Machine-learning estimates, not calculations

In2O3 in Ia-3, H_int with charge -1, bixbyite / ML-predicted r2SCAN / migration barrier: 1.33 eV
BeO, interstitial Ti atoms in charge state 0, wurtzite / ML-predicted r2SCAN / migration barrier: 1.54 eV
tetragonal SrTiO3, Ni on Ti's site next to interstitial Cl / surrogate HSE06 (remark: shallow levels aren't counted) / ε(0/-1) − E_V: 1.12 eV
Al in Fm-3m, Ga substituting Al and migrating via a Al vacancy, fcc / estimated r2SCAN / long-range migration barrier: 0.82 eV
θ-Al2O3 in C2/m, C_O substitutional defect next to F occupying one O site / ML-HSE06 / energy released by the reaction C_O(-1) + F_O(+1) → C_O–F_O(0): 0.96 eV
rhombohedral LaAlO3, Ag on La's site next to Ca on Al's site / ML-predicted HSE06 (remark: shallow levels aren't counted) / energy of the 0/-1 transition below the conduction band bottom: 4.61 eV
cubic BN, first-neighbour pair formed by I at a site normally held by N and interstitial Fe / ML-estimated HSE06 / complex binding energy with E_F at mid-gap: -0.96 eV
2H-WSe2 in P63/mmc, one Ga atom in place of a host W atom immediately neighbouring the V_Se defect / surrogate HSE06 / binding energy (positive if they attract) (Ga_W(-1) + v_Se(0) → Ga_W–v_Se(-1)): 0.61 eV
cubic Sc2O3 in Ia-3, Na on Sc's site next to Zr on Sc's site / ML-HSE06 / binding energy with the Fermi level at the conduction band's bottom: -0.28 eV
monoclinic ZrO2, S on O's site next to W on Zr's site / estimated HSE06 (remark: shallow levels aren't counted) / CBM-referenced depth of ε(+4/+2): 3.71 eV
CdTe in F-43m, +4 state of Ru atom at an interstitial site, zinc-blende / surrogate r2SCAN / energy barrier for diffusion (excluding formation): 1.3 eV
β-gallia in C2/m, no. 12, vanadium interstitial defect adjacent to an O interstitial / estimated hybrid DFT (HSE06) (remark: shallow levels aren't counted) / trap level E<sub>t</sub> − E<sub>v</sub> (+/0): 3.05 eV
wurtzite AlN, As_Al-N_i complex / surrogate HSE06 / binding energy of the -1 complex: 1.74 eV
monoclinic HfO2, nearest-neighbour pair of N substituting for O and Sc on the Hf sublattice / ML-estimated HSE06 / fixed-charge binding energy (q = +1): 0.81 eV
ceria (CeO2) in Fm-3m, first-neighbour pair formed by Sn at a site normally held by Ce and the C_Ce substitutional defect / ML-estimated HSE06 / fixed-charge binding energy (q = -3): 0.48 eV
SiGe, ordered as zinc blende (the real alloy is random), Fe_Ge-V_Ge pair / ML-predicted HSE06 (remark: shallow levels aren't counted) / -1/-2 ionization level above the VBM: 0.79 eV